Machine-learned estimates follow: all values approximate what the named method would give, and none is a calculation or measurement. Some random noise has been added.

Method: surrogate HSE; property: association energy (neutral defects, energy cost of separating the pair); structure: a zirconium substitutional on silicon neighboring a palladium substitutional on silicon in zinc blende Si0.5Ge0.5 (ordered alloy structure); value: 1.04 eV.
For the segregation energy per dopant atom for the Gd3Si5 (AlB2 type with ordered vacancies)/Ge(001) heterointerface hosting an extra F atom between lattice sites (remark: an idealized interface), the surrogate r²SCAN value is -3.1 eV.
In the case of an interstitial Li atom next to an interstitial Na atom in Ge, the pairing energy for neutral pair from neutral constituents (isolated defects minus complex) from surrogate HSE is about 1.2 eV.
In the surrogate r²SCAN description of KTaO3(110) coated with Pd(111), with 1.3e15 Mn atoms per square centimetre at the boundary (remark: not checked against measurements), the relaxed work of separation (impurity left on the energetically preferred surface) is 1.5 J/m².
